Machine-learning estimates, not calculations

estimated r²SCAN+rVV10 gives tetragonal Zr2Si(101)/orthorhombic Ir2Si(001) a work of interfacial separation of 4.96 J m⁻².

estimated r²SCAN+rVV10 gives B2 ErMg(100)/antiperovskite Sr3BiN(100) (remark: this method failed a lab check: work of separation) a work of interfacial separation of 1.33 J m⁻².

estimated r²SCAN+rVV10 gives hexagonal TaS2(0001)/MAX-phase V2GaC(0001) a work of interfacial separation of 3.24 J m⁻².

estimated r²SCAN+rVV10 predicts that Pm-3m ZrRu(110) on Fm-3m ThGe(100) has a work of interfacial separation of 2.9 J m⁻².